Estimates, from a fitted model

Columns: ML-estimated formation enthalpy [eV/atom]; ML-estimated thermal conductivity [W/(m K)]; ML-estimated volume per atom [Å³]; ML-estimated Debye temperature θ_D [K]
B₄H₂O₇: -2.29 3.85 9.30 524
PdS₃Pt: -0.35 20.1 18.18 242
TiTa7: -0.02 28.4 18.02 252
Cs₂AgAsO₄: -1.55 0.80 21.3 176
SeBr₂: -0.21 1.05 32.6 118
rubidium lead iodide Rb₄PbI₆: -1.37 0.377 46.3 103
iridium oxide IrO: -0.42 48.4 11.20 311
Hf-Mn compound Hf₂Mn: -0.15 8.6 18.67 236
PtCd: -0.38 156 16.60 232
Na₃PO₄ (#31): -2.52 2.64 12.67 475
GeNi₂ (#194): -0.30 23.7 11.59 338
Sb₄.₂₂₂N₀.₉C₀.₁ (#166): 0.14 1.52 26.0 200
strontium mercury iodide SrHgI₃: -1.29 0.348 39.6 110
Mn-Mg compound Mn₃Mg: -0.03 10.3 14.74 390
zirconium strontium fluoride ZrSrF₆: -4.09 2.17 16.00 298
Yb₄SiAg₈Se₁₂: -0.91 0.425 23.2 169
Mg₃(AsS₄)₂: -0.86 2.27 22.1 308
NaAgTe: -0.60 0.61 25.6 172
TaCu2: -0.01 45.8 13.64 333
Mn-Ni compound Mn₂Ni: -0.13 25.3 12.71 411
SiBi₆S₁₁: -0.40 0.58 24.4 193
Ta-Co-Sn compound TaCo₂Sn: -0.24 18.1 14.40 326
Tm-Bi compound Tm₅Bi₃: -0.83 4.99 28.0 187
copper selenide Cu₄Se₅: -0.16 5.9 19.62 217